- Ba3Gd2O7 [No. 139]: ML-r²SCAN largest principal plasma frequency 2.63 eV
- Nb2MnGa3 [No. 166]: ML-r²SCAN largest principal plasma frequency 2.24 eV
- Sc3IrC4 [No. 12]: ML-r²SCAN largest principal plasma frequency 2.61 eV
- Sr2Co2Pt2P3 [No. 119]: ML-r²SCAN largest principal plasma frequency 3.01 eV
- Nb2SnS2 [P-3m1]: ML-r2SCAN+rVV10 largest principal plasma frequency 4.77 eV
- CaZn4In2 [No. 1]: ML-r²SCAN largest principal plasma frequency 5.07 eV
- Y6RhAs2Se3 [No. 12]: ML-r²SCAN largest principal plasma frequency 2.59 eV
- CsCu13PdRh3O15 [No. 194]: ML-r2SCAN+U largest principal plasma frequency 0.87 eV
- SrCu2As2 [No. 129]: ML-r²SCAN largest principal plasma frequency 5.40 eV
- YIn2Ir10 [No. 69]: ML-r²SCAN largest principal plasma frequency 3.51 eV
- SnPtCuAu [Pm]: ML-r²SCAN largest principal plasma frequency 7.07 eV
- TiCr2PN [No. 63]: ML-r²SCAN largest principal plasma frequency 2.40 eV
- Cu4Te3 [Pmmn]: ML-r²SCAN largest principal plasma frequency 4.22 eV
- NiIr2 [No. 62]: ML-r²SCAN largest principal plasma frequency 4.13 eV
- Chevrel-phase TbMo6S8: ML-r²SCAN largest principal plasma frequency 2.27 eV
- Ba12Ag5O2 [No. 31]: ML-r²SCAN largest principal plasma frequency 1.39 eV